Machine-learning estimates, not calculations

According to surrogate r2SCAN+rVV10, a film of rhombohedral LaAlO3(11-20) on cubic MgS(100) has a work per unit area to separate the interface into two free surfaces of 0.86 J/m².
According to surrogate r2SCAN+rVV10, a film of orthorhombic NbB(111) on body-centered tetragonal In(101) has a work per unit area to separate the interface into two free surfaces of 2.4 J/m².
At the surrogate r2SCAN+rVV10 level, a film of tetragonal CoGa3(001) on cubic TiC(100) shows a work per unit area to separate the interface into two free surfaces of 2.38 J/m².
At the surrogate r2SCAN+rVV10 level, a film of NiAs-type RhTe(10-11) on orthorhombic CaH2(001) (remark: this method failed a lab check: work of separation) shows a work per unit area to separate the interface into two free surfaces of 1.1 J/m².
At the surrogate r2SCAN+rVV10 level, a film of cubic HfC(100) on L12 NbRh3(100) shows a work per unit area to separate the interface into two free surfaces of 3.38 J/m².
According to surrogate r2SCAN+rVV10, a film of orthorhombic BiTi8O7(010) on rhombohedral Ca2AsI(0001) (remark: this method failed a lab check: work of separation) has a work per unit area to separate the interface into two free surfaces of 0.39 J/m².
According to surrogate r2SCAN+rVV10, a film of CsCl-type YbIn(110) on monoclinic CuAl(10-1) has a work per unit area to separate the interface into two free surfaces of 2.2 J/m².
According to surrogate r2SCAN+rVV10, a film of hexagonal Co(10-10) on tetragonal CoPt(100) has a work per unit area to separate the interface into two free surfaces of 3.84 J/m².
At the surrogate r2SCAN+rVV10 level, a film of rhombohedral RbLuS2(10-14) on monoclinic NdCuS2(001) shows a work per unit area to separate the interface into two free surfaces of 0.52 J/m².
According to surrogate r2SCAN+rVV10, Au(111) on Sr-ended SrHfO3(010) (orthorhombic perovskite structure) (remark: this method failed a lab check: a work of adhesion's change between two substrates) has a reversible work per unit area to separate the interface into two free surfaces of 0.83 J/m².
According to surrogate r2SCAN+rVV10, Cmcm YGe(111) on Fm-3m HoN(100) (remark: this method failed a lab check: work of separation) has a work per unit area to separate the interface into two free surfaces of 1.34 J/m².
At the surrogate r2SCAN+rVV10 level, a film of tetragonal CoPt(001) on cubic RuAl(100) shows a work per unit area to separate the interface into two free surfaces of 4.46 J/m².
According to surrogate r2SCAN+rVV10, a film of hexagonal Ti2GaC(10-10) on orthorhombic Na2PtO2(001) (remark: this method failed a lab check: work of separation) has a work per unit area to separate the interface into two free surfaces of 1.91 J/m².
According to surrogate r2SCAN+rVV10, a film of hexagonal Hf2S(0001) on rhombohedral Al4C3(0001) (remark: this method failed a lab check: work of separation) has a work per unit area to separate the interface into two free surfaces of 3.13 J/m².
At the surrogate r2SCAN+rVV10 level, a film of orthorhombic V2B3(010) on fcc Ag(111) shows a work per unit area to separate the interface into two free surfaces of 2.85 J/m².
According to surrogate r2SCAN+rVV10, a film of tetragonal Ti5Te4(110) on rhombohedral IrF3(10-14) (remark: this method failed a lab check: work of separation) has a work per unit area to separate the interface into two free surfaces of 2.24 J/m².
According to surrogate r2SCAN+rVV10, a film of tetragonal PdHg(101) on rhombohedral B13C2(01-15) has a work per unit area to separate the interface into two free surfaces of 2.17 J/m².
According to surrogate r2SCAN+rVV10, a film of tetragonal MoSi2(001) on cubic Sr3SnO(100) has a work per unit area to separate the interface into two free surfaces of 2.05 J/m².
According to surrogate r2SCAN+rVV10, Fm-3m AcH2(111) on C2/m Ni3Sn4(001) has a work per unit area to separate the interface into two free surfaces of 1.65 J/m².
At the surrogate r2SCAN+rVV10 level, a film of rhombohedral Sb(01-15) on cubic Ir(110) shows a work per unit area to separate the interface into two free surfaces of 2.97 J/m².
At the surrogate r2SCAN+rVV10 level, a film of cubic ScB12(110) on fcc Au(110) shows a work per unit area to separate the interface into two free surfaces of 3.25 J/m².
At the surrogate r2SCAN+rVV10 level, Fm-3m Pt(110) on C2/m Sb2AsS2(20-1) (remark: this method failed a lab check: work of separation) shows a work per unit area to separate the interface into two free surfaces of 2.38 J/m².
According to surrogate r2SCAN+rVV10, R-3m Sr3V2O8(01-12) on Fm-3m K2Pt(110) has a work per unit area to separate the interface into two free surfaces of 1.01 J/m².
At the surrogate r2SCAN+rVV10 level, a film of tetragonal TiGa3(112) on orthorhombic BiVO4(010) (remark: this method failed a lab check: work of separation) shows a work per unit area to separate the interface into two free surfaces of 1.34 J/m².
At the surrogate r2SCAN+rVV10 level, Rh(001) bonded to IrO2(101) (remark: this method has passed no lab check, and failed one on pairs that react) shows a reversible work per unit area to separate the interface into two free surfaces of 3.36 J/m².
At the surrogate r2SCAN+rVV10 level, a film of orthorhombic ScGe(111) on body-centered tetragonal In(101) shows a work per unit area to separate the interface into two free surfaces of 1.24 J/m².
At the surrogate r2SCAN+rVV10 level, P42/mnm RuO2(100) on P21/c NdSe2(100) (remark: this method failed a lab check: work of separation) shows a work per unit area to separate the interface into two free surfaces of 1.11 J/m².
At the surrogate r2SCAN+rVV10 level, a film of TaN(10-11) (P-6m2) on tetragonal AgInS2(110) (remark: this method failed a lab check: work of separation) shows a work per unit area to separate the interface into two free surfaces of 2.97 J/m².
According to surrogate r2SCAN+rVV10, a film of cubic HfRu(110) on orthorhombic Pd3Te2(010) has a work per unit area to separate the interface into two free surfaces of 3.05 J/m².
According to surrogate r2SCAN+rVV10, a film of tetragonal SrGa4(103) on cubic Ir(111) has a work per unit area to separate the interface into two free surfaces of 3.26 J/m².
At the surrogate r2SCAN+rVV10 level, K(110) bonded to SrO(110) (remark: this method failed a lab check: a work of adhesion's change between two substrates) shows a reversible work per unit area to separate the interface into two free surfaces of 0.76 J/m².
At the surrogate r2SCAN+rVV10 level, a film of perovskite Ti3AlC(100) on β-ThCl4(001) (remark: this method failed a lab check: work of separation) shows a work per unit area to separate the interface into two free surfaces of 1 J/m².